At the ML-r2SCAN meta-GGA level, V3Pt on AlN(000-1) shows an interfacial energy of 2.45 J/m².